Approximate values from a learned model for real and hypothetical materials

When Ti4VGa3 (space group I4/mmm) is calculated with ML-DFT (r2SCAN), the bulk modulus K is 130 GPa.

We ran ML-r2SCAN+rVV10 on MgCd2HgPdSe5 (space group C2) and found that its electron effective mass m* is 0.44 m_0.

When Ir3PCl (space group Pmn21) is calculated with ML-r2SCAN+rVV10, the formation energy from the elements is -0.29 eV/atom.

We ran ML-DFT (r2SCAN) on Y5O4(TeO3)2Br3 (space group C2/m) and found that its mh* is 3.4 m_0.